Note: every value here is a machine-learned estimate of the named method's result; none was calculated or measured. Some random noise has been added.

Question: For an interstitial Ni atom directly beside the Co-on-Ge substitution in germanium (remark: all defects neutral), what is the binding energy in ML-estimated HSE06? Answer: 1.6 eV.
In ML-estimated HSE06, the incremental binding energy (separate cluster and interstitial minus the combined complex, all neutral) associated with interstitial B held at the vacancy-dopant cluster BeV in silicon is 5.9 eV.
For a pair of adjacent defects in SiGe, ordered as zinc blende (the real alloy is random) comprising Mn at an interstitial site and substitutional O on the Ge site, the ML-estimated HSE06 neutral binding energy (referenced to the two isolated neutral defects, positive if pairing is favoured) is 2.1 eV.
In the case of a complex of O at an interstitial site and a single Co atom replacing Si at nearest-neighbour separation in silicon (remark: all defects neutral), the defect-pair binding energy from ML-estimated HSE06 is 0.6 eV.
Entry for a vacancy with three Be on neighbouring lattice sites in Ge after capturing the Na_i defect (remark: all defects neutral): ML-estimated HSE06 interstitial trapping energy = 2.8 eV.
For the complex formed when a single Ru interstitial joins a complex of one vacancy and one C on adjoining lattice sites in silicon, the trap binding energy (last interstitial only, all species neutral, positive if trapped) expected from ML-estimated HSE06 is about 4.4 eV.
Modelling SiGe containing one Au atom in place of a host Si atom and one vanadium atom in place of a host Si atom as nearest neighbours with ML-estimated HSE06, one finds that the defect-pair binding energy (all species neutral, positive for attraction) is 1.3 eV.
